Estimated by a model fitted to DFT

| Compound | Theory | Remark | Result |
|---|---|---|---|
| Rh(111) on Ti-ended Ti2AlN(0001) (211 MAX structure) | estimated r2SCAN+rVV10 | this method has passed no lab check, and failed one on pairs that react | ideal work of separation (W_sep) 6.34 J m⁻² |
| body-centered cubic Ta(110) on cubic ZrO₂(111) | estimated r2SCAN+rVV10 | this method failed a lab check: work of separation | separation work 2.21 J m⁻² |
| cubic RuS₂(100) on cubic GaP(100) | estimated r2SCAN+rVV10 | - | separation work 1.51 J m⁻² |
| Pm-3m PrCd(110) on P4/mbm Nb3B2(100) | estimated r2SCAN+rVV10 | - | separation work 2.97 J m⁻² |